Approximate values: calculated results with some random noise added.

As for a nearest-neighbor Bi_Ge–P_Ge pair in diamond-cubic germanium, the metastable (2+/1+) defect level above the top of the valence band with approximate r2SCAN comes out at 0.41 eV.
At the approximate r2SCAN level, the ΔE_seg (GaAs bulk → interface) for Ge in place of Al or Ga at the interface of AlAs on GaAs(001) (0.78×10¹⁴ per cm²) is about 0.02 eV.
Within approximate r2SCAN, the single-vacancy formation energy for migration of the Mg_Cu–V_Cu pair in copper (Cu) (Fm-3m, fcc) comes to about 1.23 eV.
The table lists the approximate r2SCAN ΔE_seg (GaAs bulk → interface) for the S-on-As substitutional defect at the interface of In₀.₂₅Ga₀.₇₅As on (001)-oriented GaAs (at a coverage of 1.56 × 10¹⁴ atoms cm⁻²) as -0.15 eV.
Approximate r2SCAN+rVV10 with HSE06 band edges puts the conduction band offset of the top layer with respect to the bottom layer for WTeS/arsenene bilayer at -0.86 eV.
Modelling interstitial As in the amorphous film of an a-Ti₀.₅₀Si₀.₅₀/Si contact (site 3, 1 Ti and 6 Si neighbors, wide sample 2) with approximate r2SCAN (VASP, relaxed), one finds that the segregation energy with respect to a bulk site is about -1.0 eV.
When a nearest-neighbor N_As–Zn_Ga pair in zinc-blende gallium(III) arsenide (F-43m) is treated with approximate HSE06, the pairing energy (isolated defects minus complex) for neutral defects is about 0.2 eV.
